Ca3SnO(100) (Pm-3m)/SrBi2Ta2O9(100) (Cmc21) interface | ML-r²SCAN+rVV10 (remark: this method failed a lab check) | work per unit area to separate the interface into two free surfaces 1.89 J/m^2
non-crystalline Ga11Si37Sb29Se23 (at.%) | ML-DFT-HSE06 (remark: a learned potential made the glass) | estimated E_g (without band tails) 1.62 eV
amorphous In67Al29Ge4 oxide | ML-r²SCAN+rVV10 (remark: a learned potential made the glass) | energy of formation from the elements -2.18 eV atom⁻¹
Cr4La3O16Y (space group P-4) | ML-r²SCAN+U | shear modulus G 46.8 GPa
Sb2Ti(110) surface (space group Pnnm) | ML-DFT-r2SCAN | work function 4.61 eV
I6K2MnPb (space group R3) | ML-r²SCAN+U+rVV10 | effective mass of electrons 1.49 mₑ
CoGeRh(100) surface (space group P21/m) | an ML model of the study of adsorption in HSE06 (starting from r²SCAN's structures) | energy of adsorption of NH3 from the Heyd–Scuseria–Ernzerhof (HSE06) functional -0.81 eV
CrMn2S2Te (space group Ibam), T = 300 K | ML-r²SCAN+rVV10 | k_L (no isotope scattering) 3.09 W/(m·K)
CrFe3Fr3O8 (space group P3m1) | ML-DFT-HSE06 | E_f -1.69 eV atom⁻¹
HgMn3Cl8 (space group R-3m) | ML-r²SCAN+U+rVV10 | E_f -1.40 eV atom⁻¹
NTa2Ti(001) surface (space group P4/nmm) | ML-RPBE | energy of chlorine adsorption with the revised Perdew–Burke–Ernzerhof (RPBE) functional -1.33 eV
Ba3Li2B3N3O13 (space group Pm) | ML-DFT-r2SCAN | static dielectric constant 8.3
CsF6K2Pu (space group R3) | ML-r²SCAN+rVV10 | effective mass of electrons 15.8 mₑ
Y2C(10-14) (R-3m) contact to Dy2O3(110) (Ia-3) | ML-r²SCAN+rVV10 with HSE06 band edges (remark: this method failed a lab check; 4f levels left out) | n-type Schottky barrier 0.89 eV
Bi7InNa8S8Te8 (space group P1) | ML-DFT-r2SCAN | incompressibility 29.0 GPa
As6BiGe3In12Se15(10-1) surface (space group P21/m) | ML-r²SCAN+rVV10 | work function 4.89 eV
film of Ta3Tl on a-SiO2 | ML-DFT-r2SCAN (remark: a learned potential made the glass) | work of adhesion W_ad for rigid separation 0.65 J/m^2
C7S8Ti2V2 (space group P3) | ML-DFT-r2SCAN | E_f -0.75 eV atom⁻¹
Hf(10-11) (P63/mmc)/Ti2O(01-11) (P-3m1) interface | ML-r²SCAN+rVV10 (remark: this method failed a lab check) | work per unit area to separate the interface into two free surfaces 3.48 J/m^2
CuPd(110)/fluorite-structured ThO2(111) interface | ML-r²SCAN+rVV10 (remark: this method failed a lab check) | reversible work per unit area to separate the interface into two free surfaces 1.25 J/m^2
non-crystalline (K2O)0.417(SiO2)0.425(Na2O)0.126(Li2O)0.031 | ML-r²SCAN with HSE06's shift (remark: a learned potential made the glass; this method failed a lab check) | estimated Tauc band gap 4.41 eV
B3Ni2Pt (space group Cmcm) | ML-DFT-r2SCAN | E_f -0.13 eV atom⁻¹
amorphous Sb33Ga18Se35S14 | ML-r²SCAN+rVV10 (remark: a learned potential made the glass) | dens. 5.01 g/cm³
1L-BiOI in contact with Pt3Sn(111) | ML-r²SCAN+rVV10 with HSE06 band edges (remark: this method failed a lab check) | n-type Schottky barrier 0.02 eV